Estimated by a model fitted to DFT

[surrogate HSE06] zinc-blende GaAs, La substituting for Ga next to substitutional Se on the As sublattice: energy lowering upon pairing, La_Ga(0) + Se_As(+1) → La_Ga–Se_As(+1) = 0.22 eV
[surrogate HSE06] c-elemental silicon, substitutional S atom complexed with the vanadium interstitial (remark: shallow levels aren't counted): (+/0) charge transition level above the VBM = 0.92 eV
[ML-estimated HSE06] bixbyite In2O3, Sr on In's site next to interstitial Na: binding energy (positive if they attract) (Sr_In(-1) + Na_i(+1) → Sr_In–Na_i(0)) = 0.51 eV
[estimated HSE06] hexagonal BN, one Li atom in place of a host B atom with C on the B sublattice as its nearest neighbour: reaction energy gain for C_B(+1) + Li_B(-2) → C_B–Li_B(-1) = 2.78 eV